Machine-learning estimates for known or invented materials (not simulated directly)

We ran ML-r²SCAN+rVV10 on non-crystalline PSiYON (16.5 at.% P, 14.1 at.% Si, 3.8 at.% Y, 46.6 at.% O and 19 at.% N) (remark: a learned potential made the glass) and found that its mass density ρm is 2.9 g cm⁻³.
We ran ML-r²SCAN+rVV10 on the Ta(110)/Ti-terminated PbTiO3(100) interface (remark: this method failed a lab check) and found that its interfacial work of separation is 2.6 J m-2.
We ran an ML model of a dielectric-dependent hybrid + SOC on the YScO3/SrTiO3 interface on a (001) SrTiO3 substrate (remark: this method failed a lab check) and found that its barrier height for electrons going from YScO3 to SrTiO3 is -3.1 eV.
We ran ML-r²SCAN and r²SCAN+rVV10 on AuSbS3 [P31m] and found that its electronic part of the relative permittivity (εel) is 12.
We ran ML-r²SCAN with HSE06 band edges on 4H-SiC(000-1) with a LaGe overlayer (remark: this method failed a lab check) and found that its n-type Schottky barrier is 2.2 eV.
We ran ML-r²SCAN on a (1 0 0) slab of ordered Ti0.5Zr0.5Ga [I4_1/amd, no. 141] and found that its workfunction is 4.2 eV.
We ran ML-r²SCAN on amorphous Sn76Sb24 oxide (remark: a learned potential made the glass) and found that its DC dielectric constant is 15.
We ran ML-HSE on a (11-23) slab of Pb2ScPaS6 [R3, no. 146] (from the bulk band edges) and found that its ionization potential (IP) is 6.2 eV.
When Y2ScRu2 [Immm, no. 71] is calculated with ML-r²SCAN, the estimated E_gap is 0.0 eV.
We ran ML-r²SCAN+rVV10 on bilayer SrTeSe3 (remark: this method failed a lab check) and found that its work of adhesion is 0.33 J m-2.
We ran ML-r²SCAN+rVV10 on La3Se4 [P-3m1, no. 164] and found that its K0 is 44 GPa.
We ran ML-r²SCAN on LiHfMgAgS4 [P-1] and found that its shear modulus is 30 GPa.
When CrMn7Si8 [R3, no. 146] is calculated with ML-r²SCAN, the estimated E_gap is 0.0 eV.
We ran ML-r²SCAN with HSE06's shift on non-crystalline InAlSrON (32.3 at.% In, 9.2 at.% Al, 2.2 at.% Sr, 40 at.% O and 16.3 at.% N) (remark: a learned potential made the glass; this method failed a lab check) and found that its estimated Tauc bandgap Eg is 2.1 eV.
We ran ML-r²SCAN+rVV10 on amorphous Si52In30Al18 oxide (remark: a learned potential made the glass) and found that its formation energy is -2.6 eV atom⁻¹.
When the (100) surface of ZnGa7Co8Ge8 [P4/nmm] is calculated with ML-RPBE, the energy of nitrogen adsorption with the revised Perdew–Burke–Ernzerhof (RPBE) functional is 0.2 eV.
When Ti3Mg on an a-HfO2 substrate is calculated with ML-r²SCAN (remark: a learned potential made the glass), the W_sep (unrelaxed) is 3.1 J m-2.
When Co4Sc3Cr2V3O16 [P1] is calculated with ML-r²SCAN0, the formation energy is -2.6 eV atom⁻¹.
We ran ML-RPBE on a (1 0 2) slab of Sr2YPtO6 [P2_1/c, no. 14] and found that its RPBE Ead(CH3) is -0.3 eV.
When the InGaAs (43.75% In)/InAlP (25% In) interface on a (001) In0.375Al0.625As substrate is calculated with ML-HSE06 + SOC (remark: this method failed a lab check), the barrier height for electrons going from In0.4375Ga0.5625As to In0.25Al0.75P is 0.4 eV.
We ran ML-r²SCAN on Hf5BrAl2 [I4/mcm, no. 140] and found that its orientation-averaged linear expansion coefficient α(300 K) is 9 ppm/°C.
We ran ML-r²SCAN+rVV10 on HgBeO2 [Pna2_1, no. 33] (remark: without LO-TO splitting) and found that its highest-frequency Γ mode without LO–TO splitting is 792 cm-1.
When an O interstitial (O_i) in BeGaRe3O13 [P1, no. 1] is calculated with ML-r²SCAN+rVV10 with HSE06 band edges (remark: further charges may be stable), the (0/+) charge transition level above the VBM is 1.6 eV.
When Np2Cr [P-3] is calculated with ML-r²SCAN, the Drude plasma energy ħΩ_p is 2.3 eV.
When Rh-doped Pt at 450 K is calculated with ML-r²SCAN, the Gibbs energy of GB segregation is 0.1 eV.
We ran ML-r²SCAN+rVV10 with HSE06 band edges on Fd-3m Si(100) on P4/nmm NdSF(001) (remark: 4f levels left out) and found that its barrier height for holes going from Si to NdSF is 1.9 eV.
When the (100) surface of NdV2CuPdO9 [P-421m] is calculated with ML-r²SCAN, the specific surface energy is 0.7 J m-2.
When VNi3 on GaN(0001) is calculated with ML-r²SCAN with HSE06 band edges (remark: this method failed a lab check), the n-type Schottky barrier is 0.8 eV.
We ran ML-HSE on a Mg-on-Al substitution (Mg_Al) in Al2Sn(BO3)2F2 [I4_1/amd, no. 141] (remark: further charges may be stable) and found that its (-/0) charge transition level above the VBM is 0.8 eV.
We ran ML-r²SCAN on the (100) surface of LiDyO2 [P21/c] (from the bulk band edges) (remark: 4f levels left out) and found that its ionization potential (IP) is 5.5 eV.
We ran ML-r²SCAN+rVV10 with HSE06 band edges on the Au(001)/SrO(001) interface and found that its n-type Schottky barrier is 3.0 eV.
We ran ML-r²SCAN on a (1 0 3) slab of Ba2Y3Sc2Sn2O3 [I4/mmm, no. 139] and found that its workfunction is 2.6 eV.